Machine-learning estimates for known or invented materials (not simulated directly).

According to ML-r2SCAN meta-GGA, amorphous Al<sub>2</sub>O<sub>3</sub> covered by CuMg (remark: a learned potential made the glass; this method failed a lab check) has an effective work function of 3.42 eV.